Surrogate-model predictions

Formula, Symmetry, Case, Functional, Remark, Result
gallium(III) arsenide (GaAs), -, nitrogen substitutional on arsenic next to chlorine in an interstitial position, ML-estimated HSE06, shallow levels aren't counted, (+1/0) thermodynamic transition level above the valence band edge 0.79 eV
m-hafnia, -, potassium substitutional on hafnium next to sodium in an interstitial position, estimated HSE06, shallow levels aren't counted, (+1/0) thermodynamic transition level above the valence band edge 0.85 eV
zircon-type hafnium orthosilicate, No. 141, "cobalt interstitial migration, q=+3", ML-HSE06, -, migration barrier 0.94 eV
4H-silicon carbide, -, beryllium substitutional on carbon next to a magnesium substitutional on silicon, ML-HSE06, -, "binding energy ((Be_C–Mg_Si)^+1 from Be_C^+1 + Mg_Si^0, > 0 is attractive) 2.08 eV"
m-zirconium dioxide, -, rhenium substitutional on zirconium next to a strontium substitutional on zirconium, surrogate HSE06, -, "binding energy (neutral defects, > 0 is attractive) 4.95 eV"
2H-molybdenum disulphide, -, carbon substitutional on sulfur next to a lithium substitutional on molybdenum, ML-estimated HSE06, shallow levels aren't counted, (-2/-3) thermodynamic transition level above the valence band edge 1.36 eV
silicon (Si), -, "migration of the Ru_Si–V_Si pair, q=-1", surrogate r2SCAN, -, migration barrier 1.51 eV
gallium(III) nitride (GaN), -, copper substitutional on gallium next to oxygen in an interstitial position, ML-HSE06, -, "binding energy (Fermi level at the conduction band minimum, > 0 is attractive) -0.87 eV"
aluminum nitride (AlN), -, "rhenium interstitial migration, q=0", ML-estimated HSE06, -, migration barrier 1.63 eV
Al2O3, R-3c, "Co migration by the interstitial mechanism, corundum, charge 0", surrogate r2SCAN, -, migration barrier 1.74 eV
alpha-quartz germania, No. 152, niobium substitutional on germanium next to carbon in an interstitial position, surrogate HSE06, -, "binding energy ((Nb_Ge–C_i)^+1 from Nb_Ge^+1 + C_i^0, > 0 is attractive) 0.94 eV"
tetragonal SrTiO3, I4/mcm, Hf on Sr's site next to a vacancy of Ti, ML-estimated HSE06, shallow levels aren't counted, (+2/-2) thermodynamic transition level below the conduction band edge 2.24 eV
alpha-quartz silicon dioxide, -, gallium substitutional on silicon next to a scandium substitutional on silicon, estimated HSE06, -, "binding energy (Fermi level in the middle of the gap, > 0 is attractive) -1.21 eV"